Estimates, from a fitted model

Columns: ML-estimated band gap [electron-volts]; ML-estimated Debye temperature [K]; ML-estimated melting point [K]; ML-estimated enthalpy of formation from the elements [eV atom⁻¹]; ML-estimated heat conductivity [W/(m K)]
La4HgSb1.92As0.08S10 1.93 240 1363 -1.57 0.72
K3TeIO4 3.68 200 1026 -1.69 0.95
BiSe0.94Te0.06Cl [Pnma] 1.46 150 806 -0.65 0.78
K4Li2O6Se 4.31 330 997 -1.80 1.05
Bi1.168Sb1.752Pb0.02Te1.01Se1.73S0.32 0.34 170 867 -0.25 0.424
CaS6TePd 1.29 240 862 -0.57 2.25
BaNa6Al2NiSe8 1.78 220 1154 -1.26 0.75
Cs9RbInB3S11 3.17 140 938 -1.22 0.51
Ba1.684Mg0.08H2.529I 3.10 200 1085 -1.09 1.51
Rb3MgGa3Cu3F20 4.04 340 1125 -2.76 1.84
Nd3RuCl3 0.66 220 1311 -1.74 1.31
SrF6Te4O6 [P21/c] 4.35 240 849 -2.01 0.95
Rb2SnI5Br [Fm-3m, no. 225] 1.40 110 701 -1.09 0.408
BeCdSn2As4 0.76 280 1048 -0.17 3.35
BaAl2SiS6 4.05 310 1398 -1.50 1.08
LiIn2Cu0.98Ag0.02Se4 [I-42d, no. 122] 1.43 220 1177 -0.74 2.42